Surrogate-model predictions

formula, case, functional, remark, result
w-AlN, (V_N–Mn_Al) defect complex, ML-estimated HSE06 hybrid DFT, shallow levels aren't counted, (1+/0) level relative to the valence band maximum 1.74 eV
rutile SnO2, Hf on Sn's site next to Re on Sn's site, ML-estimated HSE06 hybrid DFT, shallow levels aren't counted, (2+/1+) level relative to the valence band maximum 2.28 eV
sapphire (Al2O3), (Zn_Al–Mo_Al) defect complex, ML-HSE06 hybrid DFT, -, "pairing energy (isolated defects minus complex) for n-type limit, EF = Ec -0.68 eV"
beta-Si3N4, (Mg_Si–Ga_Si) defect complex, ML-predicted HSE06 hybrid DFT, shallow levels aren't counted, (1−/2−) level relative to the valence band maximum 1.26 eV